Surrogate-model predictions

We ran ML-r²SCAN+rVV10 on a P63/mmc Ti(0001)/Pm-3m KHgF3(110) stack (remark: this method failed a lab check: work of separation) and found that its work of separation is 4.8 J m⁻².

We ran ML-r²SCAN+rVV10 on a Pm-3m Ni3Ge(111)/Pnma MgB4(100) stack (remark: this method failed a lab check: work of separation) and found that its work of separation is 2.3 J m⁻².